ML-r2SCAN+rVV10 with HSE06 band edges gives a Sr2B2O5(001)/InSe(0001) (P-6m2) heterostructure a VBO (Sr2B2O5 − InSe) of -0.8 eV.